Machine-learning estimates, not calculations

Within surrogate DFT-HSE06, S on N's site next to Ti on Ga's site in wurtzite GaN (P63mc) is found to have a binding energy (positive if they attract) (S_N(+1) + Ti_Ga(0) → S_N–Ti_Ga(+1)) of 0.29 eV.

C on O's site next to W on Hf's site in HfO2 (Pca21) was studied in estimated DFT-HSE06, where its binding energy (positive if they attract) (C_O(-2) + W_Hf(+1) → C_O–W_Hf(-1)) equals 2.01 eV.